Co₅Al₃ (Cmmm) by ML-r²SCAN => lead of parallel spins over the best other order 42 meV per magnetic atom